| crystal | space group | functional | result |
|---|---|---|---|
| ScBi2GaO6 | R3, no. 146 | ML-r2SCAN+U and HSE06 | elastic constant (C13) 50 GPa |
| Co3GaGe3 | F222, no. 22 | ML-r²SCAN | interband ε2 (1.5 eV) 23.8 |
| Np3Te8S16I5Br10 | Pnma | ML-HSE06 | estimated least direct gap with spin-orbit coupling 1.96 eV |
| V5Sb | Cmmm, no. 65 | ML-r²SCAN | resistivity times mean free path along best axis 12.0 ×10⁻¹⁶ Ω m² |